Approximate values from a learned model.

Q: What does ML-r2SCANh give for InMoN3 (Cc, monoclinic) (remark: without LO-TO splitting)?
A: The maximum zone-center phonon frequency (no LO-TO splitting) is 1069 cm^-1.

Q: What does ML-r2SCAN give for SrSi2S5 (R-3c) (remark: without LO-TO splitting)?
A: The maximum zone-center phonon frequency (no LO-TO splitting) is 629 cm^-1.

Task: estimate the ML-r2SCAN result for Sr4BeSi10O25 (Ccc2, orthorhombic) (remark: without LO-TO splitting).
Answer: maximum zone-center phonon frequency (no LO-TO splitting) 1212 cm^-1

Task: estimate the ML-HSE06 result for Sm2VSbO8 (P3) (remark: without LO-TO splitting).
Answer: maximum zone-center phonon frequency (no LO-TO splitting) 885 cm^-1